Calculated results with some random noise added

alpha-Al2O3, chlorine–chlorine defect pair (Cl_O–Cl_O) by approximate HSE06 → charge-state transition level (2+/0) referenced to the VBM 7.13 eV
monoclinic HfO2 (P2_1/c), zirconium–sulfur defect pair (Zr_Hf–S_O) by approximate HSE06 → charge-state transition level (0/-) referenced to the VBM 5.65 eV
wurtzite AlN (P63mc), Zr on Al's site next to a vacancy of Al by approximate HSE06 (remark: at or just beyond a band edge in HSE06) → charge-state transition level (2-/3-) referenced to the VBM 5.51 eV
Si, nitrogen–germanium defect pair (N_i–Ge_Si) by approximate HSE06 → charge-state transition level (+/0) referenced to the VBM 1 eV
wurtzite GaN (P63mc), Ga vacancy by approximate HSE06 → charge-state transition level (0/-) referenced to the VBM 1.02 eV
monoclinic Ga2O3, sulfur–germanium defect pair (S_O–Ge_Ga) by approximate HSE06 → charge-state transition level (3+/+) referenced to the VBM 0.95 eV